Estimates, from a fitted model

# ML-estimated lattice parameter a [nm]; ML-estimated Debye temperature [kelvins]
CaAl₂Li (Fm3̄m, No. 225) 0.75 440
Zr2InB (P63/mmc) 0.355 330
SmAgSn (P6₃mc, No. 186) 0.473 260
HoCuIr2 (P4/nmm) 0.403 250
Eu2FeH4 (I4/mmm) 0.558 320
Al₂Ru₃ (P4₂/mnm, No. 136) 0.490 440
InAs0.99P0.01 (F-43m) 0.613 240
Cu₀.₂₁Pd₀.₇₉ (Fm3̄m, No. 225) 0.396 290
GdNiSn3 (I4mm) 0.478 240
FeSeBrO4 (P4/nmm) 0.72 270
KYTi8O8 (P4/mcc) 0.67 570
K2OsO4 (P-62m) 0.74 270
InFeCoAu (Fm3̄m, No. 225) 0.581 220
EuS₂C₂F₂ (R3c, No. 161) 1.01 210
HAlC₄N₄ (I4₁/a, No. 88) 0.70 210
Li₂CdSi (Fm3̄m, No. 225) 0.65 340
Hg₅O₆ (P6₃/mcm, No. 193) 0.66 150
Mg₀.₂Fe₀.₈As₂O₄ (P4₂/mbc, No. 135) 0.93 320
HfNb₃O₆ (R3̄, No. 148) 0.81 430
LaBe₃P₃ (P6₃/mmc, No. 194) 0.392 520
BiAu₃Se₃ (R3c, No. 161) 1.11 110
Ti0.26Hf0.37Zr0.37NiSn0.8Ge0.2 (F-43m) 0.65 380
RbNb(SiO₃)₃ (P6̄c2, No. 188) 0.70 490
Rb10H25Ga9 (P63/mcm) 0.80 210
Hf4GaCu (I422) 0.73 230
LaB₉N (R3̄m, No. 166) 0.70 840
Li0.67Mg0.33 (Im-3m) 0.494 320
LaAu₂Al₂ (P4/nmm, No. 129) 0.442 230
TaZn₂CrO₆ (R3c, No. 161) 0.535 490
HfGeS₄ (I4₁/acd, No. 142) 0.88 280
MnSc₂O₄ (Fd3̄m, No. 227) 0.92 580
Gd₂Ni₁₂P₇ (P6̄, No. 174) 0.97 390